Surrogate-model predictions

Calculations on the complex formed by a Hf-on-O antisite defect and the Na interstitial (Hf_O–Naᵢ) in monoclinic hafnium(IV) oxide in #14 with surrogate HSE (remark: shallow levels aren't counted) yield a transition level (+7/+5) above Ev of 2.05 eV.